At the ML-DFT (r2SCAN) level, GaSi64(100) (space group P-43m, no. 215) shows a surface energy of 1.39 J/m2.

According to ML-DFT (r2SCAN), LaThSiO4V(100) (space group P21/c, no. 14) has a surface energy of 0.98 J/m2.

According to ML-DFT (r2SCAN), the (201) surface of Nb3Ho (space group P42/n) has a surface energy of 1.75 J/m2.

At the ML-r²SCAN+rVV10 level, Rb2HgBr2Cl2(100) (space group P21/m, no. 11) shows a surface energy of 0.20 J/m2.